Surrogate-model predictions

| formula | functional | W_sep [J m⁻²] |
|---|---|---|
| ThN(100) (Fm-3m)/Pd7Se4(010) (P21212) stack | surrogate r2SCAN+rVV10 | 3.18 |